Machine-learning estimates for materials that may not exist.

Within ML-r2SCAN+D3, amorphous As20Sb21Ga18Se41 (remark: a learned potential made the glass) is found to have a predicted bandgap without tail states of 1.41 eV.
SiSrOxNy glass (Si:Sr = 53:47, O:N = 68:32) was studied in ML-hybrid DFT (HSE06) (remark: a learned potential made the glass), where its predicted band gap Eg including band-tail states equals 3.81 eV.